Estimated by a model fitted to DFT

At the ML-HSE level, carbon-vacancy-assisted migration of carbon-site manganese in 3C-silicon carbide in F-43m, no. 216 (neutral charge state) shows a migration barrier of 5.21 eV.